Neural-network predictions (not first-principles results):

We ran ML-r²SCAN on La3CuZn2 (P4/mmm) and found that its incompressibility is 51.0 GPa.
When triclinic K4 Mg1 P14 (P1̄) is calculated with ML-r2SCAN+rVV10, the incompressibility is 17.8 GPa.
When CaY5In3 (P63/mcm) is calculated with ML-r²SCAN, the incompressibility is 52 GPa.
When hexagonal Al2 La2 O9 Sr1 Ti1 (P6₃/mmc) is calculated with ML-r²SCAN, the incompressibility is 188 GPa.
When tetragonal C4 Hf2 Sb4 Zn1 (I4̄2m) is calculated with ML-r²SCAN, the incompressibility is 77 GPa.
When triclinic Ba3 Ca4 Cl7 P1 Se2 (P1̄) is calculated with ML-r2SCAN+rVV10, the incompressibility is 35.7 GPa.
When monoclinic C6 Nb2 Ta1 Y3 (C2/m) is calculated with ML-r²SCAN, the incompressibility is 213 GPa.
We ran ML-r²SCAN on Cu2RhGa3 (C2/m) and found that its incompressibility is 139 GPa.
When Ca8Cu5Ag2Ir5 (P1) is calculated with ML-r²SCAN, the incompressibility is 73 GPa.
When cubic Cr2 Li1 Sn1 (Fm3̄m) is calculated with ML-r²SCAN, the incompressibility is 71 GPa.
We ran ML-r²SCAN on orthorhombic Cd1 In1 Ir1 (Pmmm) and found that its incompressibility is 121 GPa.
When monoclinic Ge11 Tb6 Zr6 (Cm) is calculated with ML-r²SCAN, the incompressibility is 101 GPa.